Calculated results with some random noise added

| Compound | Space group | Case | Theory | Remark | Result |
|---|---|---|---|---|---|
| monoclinic HfO2 | - | N interstitial and a single N interstitial on neighbouring sites | approximate HSE06 | the host may rearrange around N_i–N_i(-4); N_i–N_i(-4) may not be converged; N_i–N_i(-6) can rearrange into a lower defect; N_i–N_i(-6) is lower with its parts further apart; the host may rearrange around N_i–N_i(-6); N_i–N_i(-6) may not be converged | transition level below conduction band (-4/-6) 0.89 eV |
| BN | F-43m | 1NN complex of Be on the B sublattice with a vacancy left by a missing B atom | approximate HSE06 | Be_B–v_B can rearrange into a lower defect | 0/-1 charge-state transition energy above the VBM 1.22 eV |
| 4H-SiC | - | complex of As in place of one Si atom and Sc substituting for Si | approximate HSE06 | - | complex binding energy, As_Si(+1) + Sc_Si(-1) → As_Si–Sc_Si(0) 0.67 eV |
| monoclinic ZrO2 | - | N-on-O substitution adjacent to La substituting for Zr | approximate HSE06 | - | reaction energy gain for La_Zr(-1) + N_O(-1) → La_Zr–N_O(-2) -0.46 eV |
| Al2O3 | - | substitutional S on the O sublattice diffusing with a O vacancy carrying total charge 0, corundum | approximate r2SCAN | At the highest saddle the closed shell isn't the lowest electronic state | kinetic barrier to long-range diffusion (within the (0 0 1) plane) 4.9 eV |
| silicon | - | interstitial Mn atom with the Ga-on-Si substitution as its nearest neighbour | approximate HSE06 | - | (+1/0) level measured from the valence band maximum 0.96 eV |
| Ga2O3 | - | F_O–V_O complex [+1], β-phase | approximate r2SCAN | - | diffusion barrier (along [0 1 0]) 3.31 eV |
| HfSiO4 | - | vacancy-assisted F on O sites (with V_O) with charge +3, zircon-type | approximate r2SCAN | The guest and the vacancy have formal charges of one sign, so they may repel, and be kept together only by the definition; The r2SCAN search in 324 sites also met a path whose top is at only about 1.7 eV | migration barrier (in all three dimensions) 2.13 eV |
| α-quartz SiO2 | - | C on Si's site next to interstitial Li | approximate HSE06 | C_Si–Li_i can rearrange into a lower defect; the host may rearrange around Li_i(-1) | binding energy (positive if they attract) (C_Si(0) + Li_i(-1) → C_Si–Li_i(-1)) 1.96 eV |
| HfZrO4 | Pc | complex of a Sc atom occupying a Hf site and a H interstitial, an ordered alloy | approximate HSE06 | - | neutral-state association energy 4.17 eV |